# Properties predicted by machine learning for possibly hypothetical materials (not simulated directly)

ML-HSEsol gives Mg2Hg2TeS3 in C2 an ion-clamped dielectric constant of 5.84.